Compound & Theory & Remark & Result \\
\hline
LaInO$_{3}$/PbZr$_{0.75}$Sn$_{0.25}$O$_{3}$ heterojunction (substrate: YInO$_{3}$(001)) & an ML model of a dielectric-dependent hybrid+SOC & this method failed a lab check & electron barrier from LaInO$_{3}$ into PbZr$_{0.75}$Sn$_{0.25}$O$_{3}$ -1.1 eV \\
β-Al$_{0.25}$In$_{0.25}$Ga$_{1.5}$O$_{3}$/β-Al$_{1.25}$In$_{0.5}$Ga$_{0.25}$O$_{3}$ heterojunction (substrate: β-Al$_{0.75}$In$_{0.5}$Ga$_{0.75}$O$_{3}$(010)) & an ML model of a dielectric-dependent hybrid+SOC & this method failed a lab check & electron barrier from β-Al$_{0.25}$In$_{0.25}$Ga$_{1.5}$O$_{3}$ into β-Al$_{1.25}$In$_{0.5}$Ga$_{0.25}$O$_{3}$ 0.4 eV \\
β-Al0.25Ga1.75O3/β-Al0.5In0.5GaO3 on β-Al0.25In0.25Ga1.5O3(001) & an ML model of a dielectric-dependent hybrid+SOC & this method failed a lab check & electron barrier from β-Al$_{0.25}$Ga$_{1.75}$O$_{3}$ into β-Al$_{0.5}$In$_{0.5}$GaO$_{3}$ -0.1 eV \\
β-Al$_{0.75}$In$_{0.25}$GaO$_{3}$/β-Al$_{1.5}$In$_{0.25}$Ga$_{0.25}$O$_{3}$ heterojunction (substrate: β-Al$_{1.25}$Ga$_{0.75}$O$_{3}$($\bar{2}$01)) & an ML model of a dielectric-dependent hybrid+SOC & this method failed a lab check & electron barrier from β-Al$_{0.75}$In$_{0.25}$GaO$_{3}$ into β-Al$_{1.5}$In$_{0.25}$Ga$_{0.25}$O$_{3}$ 0.5 eV \\
Sr0.5Pb0.5Sn0.5Ti0.5O3/SrHf0.25Ti0.75O3 on KTaO3(001) & an ML model of a dielectric-dependent hybrid+SOC & this method failed a lab check & electron barrier from Sr$_{0.5}$Pb$_{0.5}$Sn$_{0.5}$Ti$_{0.5}$O$_{3}$ into SrHf$_{0.25}$Ti$_{0.75}$O$_{3}$ -0.8 eV \\
YScO$_{3}$/KNb$_{0.25}$Sb$_{0.75}$O$_{3}$ heterojunction (substrate: La$_{0.5}$Bi$_{0.5}$ScO$_{3}$(001)) & an ML model of a dielectric-dependent hybrid+SOC & this method failed a lab check & electron barrier from YScO$_{3}$ into KNb$_{0.25}$Sb$_{0.75}$O$_{3}$ -4.0 eV \\
β-Ga$_{2}$O$_{3}$/β-(In$_{0.25}$Ga$_{0.75}$)$_{2}$O$_{3}$ heterojunction (substrate: β-Al$_{1.25}$In$_{0.25}$Sc$_{0.5}$O$_{3}$(001)) & an ML model of a dielectric-dependent hybrid+SOC & this method failed a lab check & electron barrier from β-Ga$_{2}$O$_{3}$ into β-In$_{0.5}$Ga$_{1.5}$O$_{3}$ -0.4 eV \\
K$_{0.5}$Ag$_{0.5}$Nb$_{0.75}$Sb$_{0.25}$O$_{3}$/Sr$_{0.5}$Pb$_{0.5}$SnO$_{3}$ heterojunction (substrate: PbSnO$_{3}$(001)) & an ML model of a dielectric-dependent hybrid+SOC & this method failed a lab check & electron barrier from K$_{0.5}$Ag$_{0.5}$Nb$_{0.75}$Sb$_{0.25}$O$_{3}$ into Sr$_{0.5}$Pb$_{0.5}$SnO$_{3}$ 0.7 eV \\
β-AlIn$_{0.5}$Ga$_{0.5}$O$_{3}$/β-AlGaO$_{3}$ heterojunction (substrate: β-AlGaO$_{3}$($\bar{2}$01)) & an ML model of a dielectric-dependent hybrid+SOC & this method failed a lab check & electron barrier from β-AlIn$_{0.5}$Ga$_{0.5}$O$_{3}$ into β-AlGaO$_{3}$ 0.7 eV \\
β-Al$_{0.5}$In$_{0.5}$GaO$_{3}$/β-Al$_{1.25}$In$_{0.5}$Ga$_{0.25}$O$_{3}$ heterojunction (substrate: β-Ga$_{2}$O$_{3}$(010)) & an ML model of a dielectric-dependent hybrid+SOC & this method failed a lab check & electron barrier from β-Al$_{0.5}$In$_{0.5}$GaO$_{3}$ into β-Al$_{1.25}$In$_{0.5}$Ga$_{0.25}$O$_{3}$ 0.5 eV \\
Sr0.5Ca0.5Zr0.25Ti0.75O3/CaSnO3 on BaHf0.25Ti0.75O3(001) & an ML model of a dielectric-dependent hybrid+SOC & this method failed a lab check & electron barrier from Sr$_{0.5}$Ca$_{0.5}$Zr$_{0.25}$Ti$_{0.75}$O$_{3}$ into CaSnO$_{3}$ 0.1 eV \\
BiLuO$_{3}$/Ba$_{0.5}$Sr$_{0.5}$HfO$_{3}$ heterojunction (substrate: Ba$_{0.5}$Pb$_{0.5}$ZrO$_{3}$(001)) & an ML model of a dielectric-dependent hybrid+SOC & this method failed a lab check & electron barrier from BiLuO$_{3}$ into Ba$_{0.5}$Sr$_{0.5}$HfO$_{3}$ 1.2 eV \\
SrHfO3/LaAl0.25Lu0.75O3 on YScO3(001) & an ML model of a dielectric-dependent hybrid+SOC & this method failed a lab check & electron barrier from SrHfO$_{3}$ into LaAl$_{0.25}$Lu$_{0.75}$O$_{3}$ 1.0 eV \\
BaHf$_{0.75}$Ti$_{0.25}$O$_{3}$/LaSc$_{0.25}$Lu$_{0.75}$O$_{3}$ heterojunction (substrate: BiSc$_{0.25}$In$_{0.75}$O$_{3}$(001)) & an ML model of a dielectric-dependent hybrid+SOC & this method failed a lab check & electron barrier from BaHf$_{0.75}$Ti$_{0.25}$O$_{3}$ into LaSc$_{0.25}$Lu$_{0.75}$O$_{3}$ 2.5 eV \\
β-(In$_{0.25}$Ga$_{0.75}$)$_{2}$O$_{3}$/β-(In$_{0.125}$Ga$_{0.875}$)$_{2}$O$_{3}$ heterojunction (substrate: β-Ga$_{2}$O$_{3}$(010)) & an ML model of a dielectric-dependent hybrid+SOC & this method failed a lab check & electron barrier from β-In$_{0.5}$Ga$_{1.5}$O$_{3}$ into β-In$_{0.25}$Ga$_{1.75}$O$_{3}$ 0.3 eV \\
β-AlIn$_{0.25}$Ga$_{0.75}$O$_{3}$/β-Al$_{2}$O$_{3}$ heterojunction (substrate: β-Al$_{0.5}$Ga$_{1.5}$O$_{3}$(001)) & an ML model of a dielectric-dependent hybrid+SOC & this method failed a lab check & electron barrier from β-AlIn$_{0.25}$Ga$_{0.75}$O$_{3}$ into β-Al$_{2}$O$_{3}$ 1.3 eV \\
β-Al$_{0.75}$In$_{0.25}$GaO$_{3}$/β-AlGaO$_{3}$ heterojunction (substrate: β-Al$_{0.75}$In$_{0.5}$Ga$_{0.75}$O$_{3}$(010)) & an ML model of a dielectric-dependent hybrid+SOC & this method failed a lab check & electron barrier from β-Al$_{0.75}$In$_{0.25}$GaO$_{3}$ into β-AlGaO$_{3}$ 0.5 eV \\
NaSbO$_{3}$/PbZr$_{0.25}$Ge$_{0.75}$O$_{3}$ heterojunction (substrate: KTaO$_{3}$(001)) & an ML model of a dielectric-dependent hybrid+SOC & this method failed a lab check & electron barrier from NaSbO$_{3}$ into PbZr$_{0.25}$Ge$_{0.75}$O$_{3}$ 1.6 eV \\
K0.5Ag0.5NbO3/KNbO3 on CaSn0.25Ti0.75O3(001) & an ML model of a dielectric-dependent hybrid+SOC & this method failed a lab check & electron barrier from K$_{0.5}$Ag$_{0.5}$NbO$_{3}$ into KNbO$_{3}$ -0.1 eV \\
AgNbO$_{3}$/CaZr$_{0.5}$Ge$_{0.5}$O$_{3}$ heterojunction (substrate: BiGaO$_{3}$(001)) & an ML model of a dielectric-dependent hybrid+SOC & this method failed a lab check & electron barrier from AgNbO$_{3}$ into CaZr$_{0.5}$Ge$_{0.5}$O$_{3}$ 3.0 eV \\
BaSnO$_{3}$/BaHf$_{0.75}$Sn$_{0.25}$O$_{3}$ heterojunction (substrate: Sr$_{0.5}$Pb$_{0.5}$Zr$_{0.5}$Sn$_{0.5}$O$_{3}$(001)) & an ML model of a dielectric-dependent hybrid+SOC & this method failed a lab check & electron barrier from BaSnO$_{3}$ into BaHf$_{0.75}$Sn$_{0.25}$O$_{3}$ 3.2 eV \\
β-AlGaO3/β-Al0.75In0.25GaO3 on β-Al1.25Ga0.75O3(010) & an ML model of a dielectric-dependent hybrid+SOC & this method failed a lab check & electron barrier from β-AlGaO$_{3}$ into β-Al$_{0.75}$In$_{0.25}$GaO$_{3}$ -0.7 eV \\
NaTa$_{0.5}$Nb$_{0.5}$O$_{3}$/AgNbO$_{3}$ heterojunction (substrate: LaYO$_{3}$(001)) & an ML model of a dielectric-dependent hybrid+SOC & this method failed a lab check & electron barrier from NaTa$_{0.5}$Nb$_{0.5}$O$_{3}$ into AgNbO$_{3}$ -0.5 eV \\
CaZr0.5Sn0.5O3/LaLuO3 on PbTiO3(001) & an ML model of a dielectric-dependent hybrid+SOC & this method failed a lab check & electron barrier from CaZr$_{0.5}$Sn$_{0.5}$O$_{3}$ into LaLuO$_{3}$ 1.0 eV \\